All values below are estimates from a machine-learned model of what the named method would give, not calculations or measurements. Some random noise has been added.

For Tl(0001) on B-ended aluminium diboride-type TaB2(0001) with 5.4e14 N atoms per square centimetre between them (remark: this method has passed no lab check, and failed one on pairs that react), the ML-r2SCAN+rVV10 work of separation after relaxation is 1.2 J/m².
Method: ML-r2SCAN; property: work of separation; structure: Co-ended CoSi(111) (FeSi structure) coated with W(110), with Cl at 3.0 atoms per nm² at the boundary (remark: not checked against measurements); value: about 1.62 J/m².
If you need the work of adhesion (energy per area to part the interface into relaxed surfaces, leaving the impurity where the energy is lower) for an overlayer of Cu(111) on Sr-ended SrMoO3(001) (cubic perovskite structure) with 3.8e14 C atoms per square centimetre at the buried interface (remark: not checked against measurements), ML-r2SCAN gives 1.2 J/m².
Based on ML-r2SCAN+rVV10, the relaxed interfacial work of separation for SnO2(110) (rutile structure) coated with Ti(0001), with 8.2 atoms of Mg per square nanometre at the boundary (remark: this method failed a lab check: a work of adhesion's change between two substrates) is estimated at 5.3 J/m2.
The entry for lithiophosphate-type Li3PO4(010) covered first with 13.7 atoms/nm² of C and then with Pd(001) (remark: not checked against measurements) records the ML-r2SCAN work of separation (relaxed separated slabs minus the joined interface, per unit area, with the impurity on its preferred side) as about 0.1 J/m2.
For the Al(001)-on-rutile-type TiO2(110) interface carrying C at an areal density of 12.5 nm^-2 (remark: this method failed a lab check: a work of adhesion's change between two substrates), we find the ML-r2SCAN+rVV10 relaxed work of separation to be 1.3 J/m2.
Here the work of separation (relaxed, with the impurity staying on whichever surface gives the lower energy) for the Au(001)/rock salt-type NaCl(110) junction incorporating O at 7.6 atoms per nm² (remark: not checked against measurements) is given by ML-r2SCAN as about 0.1 J/m2.
According to ML-r2SCAN+rVV10, the relaxed film-substrate work of separation for the NiAl(110)/TaN(11-20) (ε-TaN structure) interface with C at a dose of 8.6e14 cm^-2 (remark: this method has passed no lab check, and failed one on pairs that react) equals about 1.3 J/m2.
The ML-r2SCAN+rVV10 functional places the interfacial work of separation (both surfaces relaxed, impurity retained by the one that binds it more strongly) for Cu(111) in contact with rock salt-type CaO(001) across an interface containing a sheet density of 2.5e14 F atoms per cm² (remark: this method failed a lab check: a work of adhesion's change between two substrates) at 0.8 J/m².
At the ML-r2SCAN level, the work of separation (relaxed separated slabs minus the joined interface, per unit area, with the impurity on its preferred side) for Pd(001)/SnO2(101) (rutile structure) with Cl at 10.4 atoms per nm² between film and substrate (remark: not checked against measurements) is about 0.23 J/m2.
The predicted relaxed separation work for the Co(0001)/X2 oxyorthosilicate-type Y2SiO5(001) junction incorporating B at 4.1 atoms per nm² (remark: not checked against measurements), using ML-r2SCAN, is about 1.35 J/m2.
The ML-r2SCAN number for the work of separation of Ta(110)/rock salt-type MgO(110) with 5.7e14 B atoms per square centimetre between film and substrate (remark: not checked against measurements) is 2.5 J/m2.
Property: separation energy per unit area (after relaxation, impurity kept on the side that minimizes the energy); system: an interface holding B at 7.2 atoms per nm² between Ag(001) and Ta-ended Ta2AlC(0001) (211 MAX structure) (remark: this method has passed no lab check, and failed one on pairs that react); ML-r2SCAN+rVV10 value: 2.55 J/m2.
Using ML-r2SCAN+rVV10, we find that the impurity-modified work of separation for an interface holding 3.5 atoms/nm² of Mg between Au(111) and rutile-type SnO2(110) (remark: this method failed a lab check: a work of adhesion's change between two substrates) is 1.81 J/m².
Going by ML-r2SCAN, the relaxed separation energy per unit area for the interface between Pt(001) and Pd-ended PdCoO2(0001) (delafossite structure) containing 3.6e14 N atoms per square centimetre (remark: not checked against measurements) should be 3.2 J/m².
In this work, the impurity-modified work of separation for LaB6(111) (calcium hexaboride structure) coated with K(110), with Zr at an areal density of 9.4 nm^-2 at the boundary (remark: this method has passed no lab check, and failed one on pairs that react) at the ML-r2SCAN+rVV10 level is about 0.7 J/m2.
